Au and Ag on each other's sites in La2Ag2Au (Amm2) (charge: 0) was studied in ML-r2SCAN meta-GGA, where its site-exchange energy for two neighboring atoms equals 0.08 eV. Within ML-r2SCAN meta-GGA, paired P-on-Ga and Ga-on-P antisites in tetragonal Ga2BP (I-42d, no. 122) (charge: 0) is found to have a site-exchange energy for two neighboring atoms of 2.93 eV. Paired Pd-on-Si and Si-on-Pd antisites in tetragonal Pd3Si2 (P4/mbm, no. 127) (charge: 0) was studied in ML-r2SCAN meta-GGA, where its site-exchange energy for two neighboring atoms equals 1.78 eV. Within ML-r2SCAN meta-GGA, Ru and As on each other's sites in RuAs (Pnma) (charge: 0) is found to have a site-exchange energy for two neighboring atoms of 3.61 eV. Paired Ba-on-Ca and Ca-on-Ba antisites in tetragonal Ti4Ca3BaO12 (I4mm, no. 107) (charge: 0) was studied in ML-r2SCAN meta-GGA, where its site-exchange energy for two neighboring atoms equals -0.07 eV. Within ML-r2SCAN meta-GGA, paired Y-on-Zn and Zn-on-Y antisites in rhombohedral ZnYPO (R-3m, no. 166) (charge: 0) is found to have a site-exchange energy for two neighboring atoms of 4.52 eV. Paired P-on-Sn and Sn-on-P antisites in rhombohedral Sn5La8P (R-3m, no. 166) (charge: 0) was studied in ML-r2SCAN meta-GGA, where its site-exchange energy for two neighboring atoms equals 0.24 eV. Within ML-r2SCAN meta-GGA, paired Mg-on-Sc and Sc-on-Mg antisites in orthorhombic Rh2Mg3Sc2 (Cmmm, no. 65) (charge: 0) is found to have a site-exchange energy for two neighboring atoms of 0.70 eV.